Calculated results with some random noise added

Formula; Case; Method; (1+/0) charge transition level below the CBM [eV]
B4 zinc(II) oxide; Ag_{Zn}-Al_{Zn} associate; approximate HSE; 1.98